Ni5B10P85 glass; ML-r2SCAN (remark: a learned potential made the glass); ⟨CN⟩: 4.3